Mg2GeSe2S in P-31m, No. 162; ML-r2SCAN meta-GGA; high-frequency dielectric constant ε_∞ 9.0
SrLa2Fe2O7 in P-4, No. 81; ML-r2SCAN+U and HSE06; low-frequency dielectric constant 28.8
Zr2GaSiSe4 in P-3m1; ML-HSE06 hybrid DFT; predicted VBM–CBM gap 0.00 eV
CaPdV in P63/mmc; ML-r2SCAN meta-GGA; bulk modulus B_0 66 GPa
MgTe (magnesium telluride) in F-43m, No. 216, Cu in an interstitial position (Cu_{i}); ML-r2SCAN+rVV10 with HSE06 band edges (remark: further charges may be stable); ε(+/0) − E_v 2.71 eV
junction between In0.8125Ga0.1875As and Hg0.125Mg0.875S0.6875Te0.3125, strained to InP (001); ML-HSE06 + spin-orbit coupling (remark: this method failed a lab check); band offset CBM(Hg0.125Mg0.875S0.6875Te0.3125) − CBM(In0.8125Ga0.1875As) 0.90 eV
Si0.89Y0.11O1.439N0.337 glass; an ML model of a learned potential; dens. 2.72 g/cm³
(Ta2O5)0.317(SiO2)0.592(B2O3)0.092 glass; ML-r2SCAN with HSE06's shift (remark: a learned potential made the glass; this method failed a lab check); predicted Tauc gap 5.09 eV
CuAg2Ge2Si3P6 in I-42m, No. 121, (001) surface, from the bulk band edges; ML-r2SCAN+rVV10; ionisation energy 4.78 eV
LiN3·H2O in P63/mcm, No. 193; ML-r2SCAN meta-GGA (remark: without LO-TO splitting); highest Γ-point phonon frequency 3542 cm⁻¹
Ce6Sn23Si in Fm-3m, No. 225; ML-r2SCAN meta-GGA; formation energy from the elements -0.36 eV atom⁻¹
Pnma LaAsTe (100)/P41212 SiO2 (001) stack; ML-r2SCAN+rVV10 with HSE06 band edges; band offset VBM(LaAsTe) − VBM(SiO2) 4.83 eV
TaPd5Ag2 in I4/mmm, No. 139; ML-r2SCAN meta-GGA; elastic shear modulus 64 GPa
Zr0.62La0.38O0.943N0.578 glass; ML-r2SCAN with HSE06's shift (remark: a learned potential made the glass; this method failed a lab check); predicted Tauc gap 3.20 eV
GaNbO3 in P-6m2, No. 187; ML-r2SCAN, quasi-harmonic to first order; mean linear thermal expansion coefficient at 300 K from r2SCAN 8.0 10⁻⁶/K
orthorhombic lutetium nickelate; ML-r2SCAN meta-GGA; elastic shear modulus 90 GPa